Estimates for ideal, clean interfaces

{"compound": "P63/mcm Ta5N6(10-10) on P-31m SrSb2O6(10-12)", "method": "ML-predicted r²SCAN+rVV10", "remark": "this method failed a lab check: work of separation", "work of separation [J/m²]": 2.98}
{"compound": "WN (10-10) on top of Pt (110)", "method": "ML-predicted r²SCAN+rVV10", "work of separation [J/m²]": 2.51}
{"compound": "cubic NbN (100) on top of Ag3Sn (100)", "method": "ML-predicted r²SCAN+rVV10", "work of separation [J/m²]": 1.38}
{"compound": "P-3m1 PtSe2(0001) on Cmcm HfGe2(001)", "method": "ML-predicted r²SCAN+rVV10", "work of separation [J/m²]": 0.78}
{"compound": "Li3As (10-11) on top of hexagonal BN (0001)", "method": "ML-predicted r²SCAN+rVV10", "work of separation [J/m²]": 0.35}
{"compound": "P4132 Mo3Al2C(100) on Fm-3m ZrN(100)", "method": "ML-predicted r²SCAN+rVV10", "work of separation [J/m²]": 2.69}
{"compound": "Lu2Ti2O7 (110) on top of SrY2O4 (001)", "method": "ML-predicted r²SCAN+rVV10", "work of separation [J/m²]": 1.48}
{"compound": "NaLuS2 (10-14) on top of Bi2GeO5 (100)", "method": "ML-predicted r²SCAN+rVV10", "work of separation [J/m²]": 1.12}
{"compound": "ZrSi2 (021) on top of Cu (110)", "method": "ML-predicted r²SCAN+rVV10", "work of separation [J/m²]": 2.95}
{"compound": "I4/mmm NbPd3(112) on R-3m KLaTe2(10-11)", "method": "ML-predicted r²SCAN+rVV10", "remark": "this method failed a lab check: work of separation", "work of separation [J/m²]": 1.23}
{"compound": "Ta2AlC (0001) on top of Li2Se (111)", "method": "ML-predicted r²SCAN+rVV10", "remark": "this method failed a lab check: work of separation", "work of separation [J/m²]": 1.03}
{"compound": "Y2C (0001) on top of CuTe (001)", "method": "ML-predicted r²SCAN+rVV10", "work of separation [J/m²]": 2.15}
{"compound": "Al (110) on top of Fe (110)", "method": "ML-predicted r²SCAN+rVV10", "work of separation [J/m²]": 3.63}
{"compound": "YTaO4 (001) on top of CaF2 (110)", "method": "ML-predicted r²SCAN+rVV10", "work of separation [J/m²]": 1.04}
{"compound": "Cu3Al (021) on top of InSe (0001) (P63/mmc)", "method": "ML-predicted r²SCAN+rVV10", "remark": "this method failed a lab check: work of separation", "work of separation [J/m²]": 0.49}
{"compound": "P4/nmm CuMnAs(001) on Cmc21 Ge2ON2(110)", "method": "ML-predicted r²SCAN+rVV10", "remark": "this method failed a lab check: work of separation", "work of separation [J/m²]": 2.1}
{"compound": "Mg2Sn (110) on top of RuSi (100)", "method": "ML-predicted r²SCAN+rVV10", "work of separation [J/m²]": 2.03}
{"compound": "Ru(0001) on Li2O(111) (antifluorite structure)", "method": "ML-predicted r²SCAN+rVV10", "remark": "this method failed a lab check: a work of adhesion's change between two substrates", "work of separation [J/m²]": 0.76}
{"compound": "Cu(111) on Nb-ended Nb2AlC(0001) (211 MAX structure)", "method": "ML-predicted r²SCAN+rVV10", "remark": "this method has passed no lab check, and failed one on pairs that react", "work of separation [J/m²]": 4.28}
{"compound": "Pb (100) on top of NiSi2 (111)", "method": "ML-predicted r²SCAN+rVV10", "work of separation [J/m²]": 1.3}
{"compound": "Cu3VSe4 (110) on top of PbTe (110)", "method": "ML-predicted r²SCAN+rVV10", "work of separation [J/m²]": 0.72}
{"compound": "CaZrO3 (001) on top of ZrOS (110)", "method": "ML-predicted r²SCAN+rVV10", "work of separation [J/m²]": 1.88}
{"compound": "PtSb (10-10) on top of Be (10-11)", "method": "ML-predicted r²SCAN+rVV10", "work of separation [J/m²]": 2.12}
{"compound": "CuAu3 (100) on top of NdHg (100)", "method": "ML-predicted r²SCAN+rVV10", "work of separation [J/m²]": 3.08}